Estimates, from a fitted model

# ML-estimated relative permittivity
gadolinium titanium niobate 31.4
Sm1.75Bi0.25Ir2O7 17.6
Ba(AsO3)2 9.5
C6O5N4I2 3.80
BaPt(AsO4)2 8.9
Rb5PbBr7 7.2
BeCGeO4(OH) 5.5
Gd3Sc2Nd3O12 22.8
Ba2AsI 12.0
Mg0.97V2Zn0.03O6 11.9
CoMoSe6Te (P21212) 15.7
Co0.1Ni0.9Ir2S4 15.2
Sr5Zn6Ge4O19 9.7
Ga2N3 11.1
F2Co0.05Xe0.95 5.5
CsYO2 15.9